Properties predicted by machine learning for real and hypothetical materials.

ML-r2SCAN+D3 run on a-Se0.61Ga0.23Sb0.16 (remark: a learned potential made the glass) finished: estimated band gap Eg excluding band-tail states = 1.72 eV